Estimated by a model fitted to DFT

crystal, method, remark, result
Cd(0001)/Mo2N(101) (anti-anatase type), ML-estimated r²SCAN+rVV10, "this method has passed no lab check, and failed one on pairs that react", work of interfacial separation per unit area 1.77 J/m^2
hexagonal TiB2(10-11)/hexagonal LaZn5(10-10), ML-estimated r²SCAN+rVV10, -, interface separation energy 2.78 J/m^2
Re(0001) on ZnO(11−20) (wurtzite structure), ML-estimated r²SCAN+rVV10, this method failed a lab check: a work of adhesion's change between two substrates, work of interfacial separation per unit area 2 J/m^2
hexagonal NbN(10-10)/bcc Na(100), ML-estimated r²SCAN+rVV10, -, interface separation energy 1.27 J/m^2
fcc Co(111)/trigonal La2O3(01-11), ML-estimated r²SCAN+rVV10, this method failed a lab check: work of separation, interface separation energy 1.33 J/m^2
rhombohedral LiPb(11-20)/trigonal MgBe2N2(10-11), ML-estimated r²SCAN+rVV10, this method failed a lab check: work of separation, interface separation energy 0.47 J/m^2
Pm-3m ScAl3(110) on P63/mmc NiAs(10-10), ML-estimated r²SCAN+rVV10, -, interface separation energy 2.41 J/m^2
orthorhombic ZrGe2(010)/tetragonal CuAl2(211), ML-estimated r²SCAN+rVV10, -, interface separation energy 2.6 J/m^2
tetragonal Ta2Ni(110)/β-TeO3(0001), ML-estimated r²SCAN+rVV10, this method failed a lab check: work of separation, interface separation energy 8.61 J/m^2
rock-salt TbAs(100)/rhombohedral RbHoO2(10-11), ML-estimated r²SCAN+rVV10, this method failed a lab check: work of separation, interface separation energy 0.41 J/m^2
pyrite-type CuS2(100)/fcc Al(100), ML-estimated r²SCAN+rVV10, -, interface separation energy 1.67 J/m^2
monoclinic Nb6C5(11-1)/tetragonal Co2B(211), ML-estimated r²SCAN+rVV10, -, interface separation energy 3.41 J/m^2